Surrogate-model predictions

- R-3m PdCoO2(0001) on Fdd2 PdF4(100): estimated r²SCAN+rVV10 (remark: this method failed a lab check: work of separation) work of separation 3.84 J/m²
- KF (100) on top of Si (110): estimated r²SCAN+rVV10 work of separation 0.48 J/m²
- TiGa3 (112) on top of CaCN2 (01-12): estimated r²SCAN+rVV10 (remark: this method failed a lab check: work of separation) work of separation 0.83 J/m²
- Ir (100) on top of Cu3Au (110): estimated r²SCAN+rVV10 work of separation 4.49 J/m²
- MgGeP2 (110) on top of CuAlSe2 (110): estimated r²SCAN+rVV10 work of separation 1.49 J/m²
- HfPdSn (100) on top of DyNiSb (100): estimated r²SCAN+rVV10 work of separation 3.13 J/m²
- TaRu (111) on top of LaNi2 (111): estimated r²SCAN+rVV10 work of separation 3.29 J/m²
- Pm-3m TmAu(100) on P42/mnm ZnF2(100): estimated r²SCAN+rVV10 (remark: this method failed a lab check: work of separation) work of separation 2.74 J/m²
- ThSe (100) on top of LaSF (001): estimated r²SCAN+rVV10 (remark: this method failed a lab check: work of separation) work of separation 1.38 J/m²
- Cr (100) on top of InGaO3 (11-20): estimated r²SCAN+rVV10 (remark: this method failed a lab check: work of separation) work of separation 2.42 J/m²
- YbSi2 (11-21) on top of HfH2 (101): estimated r²SCAN+rVV10 work of separation 1.93 J/m²
- TiAl3 (101) on top of hexagonal C (0001): estimated r²SCAN+rVV10 work of separation 0.52 J/m²
- Ca4Bi2O (001) on top of AlSb (110): estimated r²SCAN+rVV10 work of separation 0.44 J/m²
- ZrMo2 (111) on top of VIr3 (100): estimated r²SCAN+rVV10 work of separation 6.15 J/m²
- Ba2ZnO3 (001) on top of ZnAl2Se4 (100): estimated r²SCAN+rVV10 work of separation 0.33 J/m²
- LaCu2 (0001) on top of TaN (11-20) [P-6m2]: estimated r²SCAN+rVV10 work of separation 2.99 J/m²